Surrogate-model predictions

- R-3m PdCoO2(0001) on P42/mnm SnO2(101): ML-r2SCAN+rVV10 (remark: this method failed a lab check: work of separation) ideal work of separation 3.2 J m-2
- Pa-3 PdAs2(100) on Pm-3m YPt3(110): ML-r2SCAN+rVV10 ideal work of separation 2.93 J m-2
- Ta$_2$C (10$\bar{1}$0) with a monoclinic MoO$_2$ (10$\bar{1}$) overlayer: ML-r2SCAN+rVV10 ideal work of separation 4.67 J m-2
- Pm-3m NdZn(111) on F-43m AlSb(111)B: ML-r2SCAN+rVV10 (remark: this method failed a lab check: work of separation) ideal work of separation 2.1 J m-2